Compound & Space group & Method & E$_{CB2}$ − E$_{CB1}$ [eV] \\
\hline
tetragonal NaBiMn$_{2}$F$_{8}$ & I422 & ML-r2SCAN meta-GGA & 0.7 \\